Estimates for ideal, clean interfaces

Im-3m Li(110) on R-3m CuAlO2(01-12)
functional: ML-estimated r2SCAN+rVV10
remark: this method failed a lab check: work of separation
work of separation per unit area: 1.03 J m-2

indium (001) [I4/mmm]/yttrium diboride (11-20) [P6/mmm] stack
functional: ML-estimated r2SCAN+rVV10
work of separation per unit area: 2.07 J m-2

P4/mmm TaRu(101) on Fm-3m HfO2(111)
functional: ML-estimated r2SCAN+rVV10
remark: this method failed a lab check: work of separation
work of separation per unit area: 2.17 J m-2

Cr5B3 (112) [I4/mcm]/bismuth oxysulfide (110) [Pnnm] stack
functional: ML-estimated r2SCAN+rVV10
remark: this method failed a lab check: work of separation
work of separation per unit area: 2.76 J m-2

P4/mbm YB4(100) on I4/m Ga2Te5(100)
functional: ML-estimated r2SCAN+rVV10
remark: this method failed a lab check: work of separation
work of separation per unit area: 1.67 J m-2

magnesium iodide (0001) [P-3m1]/carbon (111) [Fd-3m] stack
functional: ML-estimated r2SCAN+rVV10
work of separation per unit area: 0.66 J m-2

magnesium (0001)/YLF (101) (scheelite type)
functional: ML-estimated r2SCAN+rVV10
remark: this method failed a lab check: a work of adhesion's change between two substrates
interface separation energy: 0.37 J m-2

copper monotelluride (001) [Pmmn]/YPd3 (100) [Pm-3m] stack
functional: ML-estimated r2SCAN+rVV10
work of separation per unit area: 1.87 J m-2